Properties predicted by machine learning for real and hypothetical materials:

La<sub>10</sub>Sn<sub>4</sub>O<sub>3</sub> (I4/mmm) by ML-r²SCAN → mean sound velocity v<sub>m</sub> 2.5 km/s
Na<sub>2</sub>LiCaMoBr<sub>8</sub> (P4bm) by ML-r2SCAN+rVV10 → valence-band separation E<sub>v1</sub> − E<sub>v2</sub> within the VBM spin channel 0.01 eV
YAu<sub>3</sub>Si (P4mm) by ML-r²SCAN → C<sub>13</sub> 111 GPa
Cs<sub>2</sub>Rb<sub>3</sub>VFeBr<sub>11</sub> (P-4m2) by ML-r2SCAN+U+rVV10 shifted to the HSE06 gap → long-wavelength birefringence 0.014
LaAg4Al8Ge (I4/mmm) by ML-r²SCAN → Im ε<sub>inter</sub> at ħω = 1.25 eV 22
K<sub>2</sub>Li<sub>2</sub>CrMoF<sub>8</sub> (P-1) by ML-r2SCAN+U → Curie-Weiss temperature θ<sub>CW</sub> -40 K
BaCa<sub>2</sub>Sc<sub>6</sub>O<sub>12</sub> (P-6) by ML-r²SCAN → combined IR intensity of all vibrational modes 20413 km/mol
Eu<sub>6</sub>In<sub>2</sub>ON (Fm-3m) by ML-r2SCAN+rVV10 → Im ε<sub>inter</sub> at ħω = 1 eV 13